Estimates for ideal, clean interfaces

crystal, method, remark, work of separation [J/m²]
HfSe2(0001)/Rb2S3(110) junction, surrogate r2SCAN+rVV10, -, 0.3
Ta2B(001)/Ba3TiS5(001) junction, surrogate r2SCAN+rVV10, this method failed a lab check: work of separation, 1.6
ZrS(001)/ScNbO4(110) junction, surrogate r2SCAN+rVV10, this method failed a lab check: work of separation, 0.7
Pm-3n Nb3Pt(110) on P6/mmm TiB2(10-12), surrogate r2SCAN+rVV10, -, 5
CoPt(001)/Ho(0001) junction, surrogate r2SCAN+rVV10, -, 4.7
CoGe(001)/SnNb2O6(100) junction, surrogate r2SCAN+rVV10, this method failed a lab check: work of separation, 1.4
PtGe2(010)/TiSi2(111) (Fddd) junction, surrogate r2SCAN+rVV10, -, 2.1
Mo2N(100)/FeCo(110) junction, surrogate r2SCAN+rVV10, -, 3.9
TbHg(110)/TiCoSb(110) junction, surrogate r2SCAN+rVV10, this method failed a lab check: work of separation, 2.4
MgAs4(100)/BiOCl(001) junction, surrogate r2SCAN+rVV10, -, 0.3
Y2C3(100)/Mo2N(100) junction, surrogate r2SCAN+rVV10, -, 2.2
AgInSe2(110)/Bi2Se3(0001) junction, surrogate r2SCAN+rVV10, -, 0.2
Sb2Se3(100)/KH(100) junction, surrogate r2SCAN+rVV10, -, 0.2
Fm-3m Na2Se(110) on Cmc21 Sr2Nb2O7(010), surrogate r2SCAN+rVV10, -, 0.6
CaF2(110)/FeAs2(010) junction, surrogate r2SCAN+rVV10, -, 0.3
Im-3m Li(110) on Pm-3n Nb3Ge(100), surrogate r2SCAN+rVV10, -, 2.1